Machine-learning estimates, not calculations

Cu₂O [Pn-3m], Pd hopping between interstitial positions, cuprite, singly positive by ML-r²SCAN -> migration barrier 0.59 eV
m-HfO₂, Li–N complex (Li_Hf–Nᵢ) by ML-HSE06 -> binding energy E_b for neutral pair from neutral constituents (positive = bound) 5.15 eV